# Surrogate-model predictions for possibly hypothetical materials (not simulated directly)

Within ML-r2SCAN+U, CuFePO4 [P4122] is found to have a mean sound speed of 3.4 km/s.
Within ML-r2SCAN+rVV10, Sr$_{2}$In$_{3}$Sn$_{2}$Bi$_{3}$Sb$_{3}$ [C2/m, monoclinic] is found to have a mean sound speed of 1.6 km/s.
Y$_{3}$BiCu$_{2}$O$_{8}$ [P4mm, tetragonal] was studied in ML-DFT (r2SCAN), where its mean sound speed equals 3.2 km/s.
Ba$_{5}$SiO$_{4}$I$_{6}$ [C2/c, monoclinic] was studied in ML-r2SCAN+rVV10, where its mean sound speed equals 1.9 km/s.
Within ML-DFT (r2SCAN), La$_{3}$Ni$_{4}$Al$_{4}$ [I-43m, cubic] is found to have a mean sound speed of 2.9 km/s.
Cu5IrCa4 [P4/mmm] was studied in ML-DFT (r2SCAN), where its mean sound speed equals 2.4 km/s.
Within ML-DFT (r2SCAN), YZrSi [P4/nmm] is found to have a mean sound speed of 3.5 km/s.
Within ML-DFT (r2SCAN), Sc2ZrTiN4 [P2/m] is found to have a mean sound speed of 6.4 km/s.
Ni$_{5}$PdGa$_{6}$ [Fmmm, orthorhombic] was studied in ML-DFT (r2SCAN), where its mean sound speed equals 2.5 km/s.
SrNi4Cu8 [I4/mmm] was studied in ML-DFT (r2SCAN), where its mean sound speed equals 2.8 km/s.
Within ML-DFT (r2SCAN), SrPd$_{6}$Sn [P4/mmm, tetragonal] is found to have a mean sound speed of 2.1 km/s.
Y$_{3}$IrC$_{4}$ [Immm, orthorhombic] was studied in ML-DFT (r2SCAN), where its mean sound speed equals 3.9 km/s.